## Hf3Mg9CdGeS3O27 (space group P-1)
ML-r²SCAN results
C11: 256 GPa

## monoclinic AuSr4Se2S (space group P2/m)
ML-r2SCAN+rVV10 results
C11: 70 GPa

## tetragonal Sc3Al4Se (space group P4/mmm)
ML-r²SCAN results
C11: 147 GPa

## monoclinic CaZn3Mo8H8O32 (space group P21/c)
ML-r²SCAN results
C11: 75 GPa